{"formula": "KTc5O4 (potassium technetium oxide)", "sg": "R-3m", "case": "(0001)-oriented surface", "xc": "ML-r²SCAN+rVV10", "surface energy γ [J/m2]": 0.70}
{"formula": "intermetallic PdPtZn2", "sg": "Fm-3m", "xc": "ML-r²SCAN", "predicted electronic band gap [eV]": 0.00}
{"formula": "Ba3W2O9", "sg": "R-3c", "xc": "ML-r²SCAN", "remark": "without LO-TO splitting", "ω_max(Γ) [cm^-1]": 867}
{"formula": "GaTlF6 (gallium thallium fluoride)", "sg": "R-3", "xc": "ML-r²SCAN", "bulk modulus [GPa]": 29.4}